At the ML-r²SCAN+rVV10 level, a monoclinic BiVO4(010)/orthorhombic Ag2BaSnS4(001) junction (remark: this method failed a lab check) shows a work of separation of 0.58 J/m^2. At the ML-r²SCAN+rVV10 level, an orthorhombic DyCl3(001)/tetragonal ZnAl2Se4(100) junction (remark: this method failed a lab check) shows a work of separation of 0.16 J/m^2. At the ML-r²SCAN+rVV10 level, a hexagonal SrAg5(0001)/hexagonal TaS2(0001) junction (remark: this method failed a lab check) shows a work of separation of 1.60 J/m^2. At the ML-r²SCAN+rVV10 level, a cubic LiBr(100)/tetragonal ZrGeO4(001) junction (remark: this method failed a lab check) shows a work of separation of 0.66 J/m^2. At the ML-r²SCAN+rVV10 level, F-43m GaP(110) on I-42d AgAlS2(101) (remark: this method failed a lab check) shows a work of separation of 0.78 J/m^2. At the ML-r²SCAN+rVV10 level, a cubic Cu(110)/orthorhombic SiS2(010) junction (remark: this method failed a lab check) shows a work of separation of 0.62 J/m^2. According to ML-r²SCAN+rVV10, an orthorhombic Ca3Ti2O7(100)/tetragonal CuGaS2(110) junction (remark: this method failed a lab check) has a work of separation of 1.01 J/m^2. According to ML-r²SCAN+rVV10, a monoclinic NbSb2(001)/orthorhombic NdRhO3(100) junction (remark: this method failed a lab check) has a work of separation of 3.20 J/m^2. At the ML-r²SCAN+rVV10 level, an orthorhombic Ag2O3(010)/orthorhombic AlTaO4(001) junction, lattice match 2 (remark: this method failed a lab check) shows a work of separation of 1.84 J/m^2. According to ML-r²SCAN+rVV10, R-3c LaCuO3(11-20) on Fm-3m K2Te(111) (remark: this method failed a lab check) has a work of separation of 0.74 J/m^2. According to ML-r²SCAN+rVV10, a cubic GaSb(110)/tetragonal CuGaO2(110) junction (remark: this method failed a lab check) has a work of separation of 0.91 J/m^2. At the ML-r²SCAN+rVV10 level, a tetragonal CuAu(001)/tetragonal SrGa4(112) junction (remark: this method failed a lab check) shows a work of separation of 2.61 J/m^2. At the ML-r²SCAN+rVV10 level, an orthorhombic Pd3Te2(110)/tetragonal Pd4S(100) junction (remark: this method failed a lab check) shows a work of separation of 2.63 J/m^2. At the ML-r²SCAN+rVV10 level, an orthorhombic VB(010)/rhombohedral YOF(0001) junction (remark: this method failed a lab check) shows a work of separation of 0.85 J/m^2. At the ML-r²SCAN+rVV10 level, Fm-3m Pd(100) on I4/mmm KrF2(101) (remark: this method failed a lab check) shows a work of separation of 1.86 J/m^2. At the ML-r²SCAN+rVV10 level, a cubic Mo(110)/cubic Lu2Sn2O7(110) junction (remark: this method failed a lab check) shows a work of separation of 1.83 J/m^2. At the ML-r²SCAN+rVV10 level, an orthorhombic PtSi(100)/rhombohedral Ni3Se2(10-11) junction (remark: this method failed a lab check) shows a work of separation of 1.69 J/m^2. At the ML-r²SCAN+rVV10 level, a hexagonal Ti5Si3(10-11)/hexagonal TiSe(10-10) junction (remark: this method failed a lab check) shows a work of separation of 2.33 J/m^2. According to ML-r²SCAN+rVV10, an orthorhombic SnS(100)/cubic Mg3NF3(100) junction, lattice match 2 (remark: this method failed a lab check) has a work of separation of 0.53 J/m^2. At the ML-r²SCAN+rVV10 level, a hexagonal Ru(10-10)/cubic LaMg(100) junction (remark: this method failed a lab check) shows a work of separation of 3.62 J/m^2. At the ML-r²SCAN+rVV10 level, a cubic TiN(100)/rhombohedral RbHoSe2(0001) junction (remark: this method failed a lab check) shows a work of separation of 0.22 J/m^2. According to ML-r²SCAN+rVV10, an orthorhombic Rb2P3(111)/cubic RuSi(100) junction (remark: this method failed a lab check) has a work of separation of 1.23 J/m^2. At the ML-r²SCAN+rVV10 level, a tetragonal Sn(100)/tetragonal InGaP2(100) [zincblende (110)] junction, lattice match 2 (remark: this method failed a lab check) shows a work of separation of 0.82 J/m^2. At the ML-r²SCAN+rVV10 level, a tetragonal LaOF(001)/cubic Ar(111) junction (remark: this method failed a lab check) shows a work of separation of 0.16 J/m^2. According to ML-r²SCAN+rVV10, P4/nmm SmSF(001) on Fm-3m Li2Se(111) (remark: this method failed a lab check) has a work of separation of 0.39 J/m^2. According to ML-r²SCAN+rVV10, a cubic LaZn(110)/cubic BaSe(100) junction (remark: this method failed a lab check) has a work of separation of 0.73 J/m^2. According to ML-r²SCAN+rVV10, Fm-3m Co2MnSn(100) on Fm-3m MgO(100) (remark: this method failed a lab check) has a work of separation of 1.62 J/m^2. According to ML-r²SCAN+rVV10, a cubic Pt(100)/cubic BaF2(111) junction (remark: this method failed a lab check) has a work of separation of 0.64 J/m^2. According to ML-r²SCAN+rVV10, an orthorhombic Ga(111)/rhombohedral Ag3AsS3(11-20) junction (remark: this method failed a lab check) has a work of separation of 1.03 J/m^2. At the ML-r²SCAN+rVV10 level, a tetragonal Sn(101)/rhombohedral Ba3As2O8(0001) junction (remark: this method failed a lab check) shows a work of separation of 0.35 J/m^2. According to ML-r²SCAN+rVV10, a cubic Co(111)/tetragonal CdSiAs2(101) junction (remark: this method failed a lab check) has a work of separation of 1.90 J/m^2. At the ML-r²SCAN+rVV10 level, a cubic BaO(100)/cubic SrS(100) junction (remark: this method failed a lab check) shows a work of separation of 0.55 J/m^2.